# Values estimated by a neural network for materials that may not exist

Calculations on Al0.125Ga0.875As0.5625Sb0.4375/In0.5625Al0.4375P on InP(001) with ML-HSE06 with spin–orbit coupling (remark: this method failed a lab check) yield a valence band step from In0.5625Al0.4375P to Al0.125Ga0.875As0.5625Sb0.4375 of 0.8 eV.

Calculations on BaZn11Fe8O24 (space group C2/m) with ML-r²SCAN+U yield a shear elastic modulus of 59 GPa.

With ML-DFT-r2SCAN, we obtain for Co2Sr2SiGe(110) (space group I4_1md) a vacuum work function of 3.0 eV.

With ML-DFT-r2SCAN, we obtain for sodium bismuth disulfide (space group C2/c) a hole mass of 0.29 m0.

With ML-HSE06 with spin–orbit coupling, we obtain for the junction between AlxGa1−xP (x = 0.3125) and AlAs1−xSbx (x = 0.375) grown on GaAs(001) (remark: this method failed a lab check) a valence band step from AlAs0.625Sb0.375 to Al0.3125Ga0.6875P of -0.6 eV.

Calculations on SrCa2Si3O9 (space group P-1) with ML-DFT-r2SCAN yield a high-frequency dielectric constant of 2.8.

With ML-r²SCAN+rVV10, we obtain for CuCa (space group Cmcm) a shear elastic modulus of 20 GPa.

With ML-DFT-r2SCAN, we obtain for WTi15Si16(010) (space group Cm) a surface formation energy of 1.9 J m-2.

With ML-DFT-r2SCAN, we obtain for Mn3Ir2Sc2 (space group Cmc2_1) a compression modulus of 122 GPa.

Calculations on Ga3ScN4 (space group Cm) with ML-r²SCAN+rVV10 yield an estimated Eg of 2.6 eV.

Calculations on amorphous Ge13Se87 with ML-r²SCAN+D3 (remark: a learned potential made the glass) yield an estimated band gap Eg excluding band-tail states of 1.7 eV.

With ML-r²SCAN+rVV10, we obtain for Ga2SiS (space group P-3m1) an estimated Eg of 0.8 eV.

Calculations on YCu2ScTe4 (space group P-1) with an ML model of an optimally tuned hybrid with spin-orbit coupling yield an estimated Eg of 0.9 eV.

Calculations on HgCo2Y6 (space group Immm) with ML-DFT-r2SCAN yield an estimated Eg of 0.0 eV.

With ML-r²SCAN+rVV10 with HSE06 band edges, we obtain for the face-centered cubic Pt(100)/cubic Mg2Sn(110) interface (remark: this method failed a lab check) a ΦBn of 0.1 eV.

With ML-DFT-r2SCAN, we obtain for glassy indium-germanium-arsenic-tellurium (20 at.% In, 6 at.% Ge, 22 at.% As and 52 at.% Te) (remark: a learned potential made the glass) a DC dielectric constant of 22.

Calculations on C2/m TaAs2(100) on R-3m Ca2Pt3O8(0001) with ML-r²SCAN+rVV10 with HSE06 band edges (remark: this method failed a lab check) yield a ΦBn of 1.5 eV.

With ML-DFT-r2SCAN, we obtain for BiTlKF6 (space group Cmmm) (remark: without LO-TO splitting) a highest-frequency Γ mode without LO–TO splitting of 417 1/cm.

Calculations on Ga3Cd2Mn5As6O30 (space group P1) with ML-r²SCAN+U (remark: without LO-TO splitting) yield a highest-frequency Γ mode without LO–TO splitting of 896 1/cm.

With ML-r²SCAN+rVV10, we obtain for glassy Si21.1Al18.7O40.4N19.9 (remark: a learned potential made the glass) a per-atom formation energy of -2.4 eV/atom.

With ML-r²SCAN+rVV10, we obtain for KCrTe2 (space group P-1) a compression modulus of 36 GPa.

With ML-r²SCAN+rVV10, we obtain for SbAsSe3 (space group Cmc21) (remark: without LO-TO splitting) a highest-frequency Γ mode without LO–TO splitting of 240 1/cm.

Calculations on Fe6Ga4ZnYCa3 (space group R-3m) with ML-DFT-r2SCAN yield a shear elastic modulus of 41 GPa.

With ML-r²SCAN+rVV10, we obtain for Ag2Te2O5 (space group Ima2) an estimated Eg of 1.9 eV.